A fitted model's guesses for materials that may not exist (not calculations).

Task: estimate the ML model of a learned potential result for a-Ga12Ge11As17Se51S9 (at.%).
Answer: density 4.19 g/cm³

Task: estimate the ML-DFT-r2SCAN result for the (001) facet of tetragonal Y4PN5 [I4/m].
Answer: surface energy 1.01 J/m2